## YNiBi(110)/Ge(110) junction
ML-r2SCAN+rVV10 with HSE06 band edges results
valence-band offset (YNiBi minus Ge): 0.0 eV

## Dy2O3(110)/CrSi2(10-10) junction
ML-r2SCAN+rVV10 with HSE06 band edges results
remark: 4f levels left out
valence-band offset (Dy2O3 minus CrSi2): -3.8 eV